Estimated by a model fitted to DFT

Compound & Functional & Remark & Work of separation W$_{sep}$ [J/m^2] \\
\hline
Al$_{3}$Sc(111) on V$_{2}$C(110) & surrogate r2SCAN+rVV10 & this method has passed no lab check, and failed one on pairs that react & 3.27 \\
tetragonal MoSi$_{2}$(101)/scheelite CaWO$_{4}$(001) interface & surrogate r2SCAN+rVV10 & this method failed a lab check: work of separation & 0.64 \\
chalcopyrite CuInTe$_{2}$(103)/rhombohedral Ba$_{3}$Nb$_{2}$O$_{8}$(01$\bar{1}$5) interface & surrogate r2SCAN+rVV10 & - & 0.73 \\
Cmcm ZrSi2(010) on Pm-3n Mo3Ge(100) & surrogate r2SCAN+rVV10 & - & 4.14 \\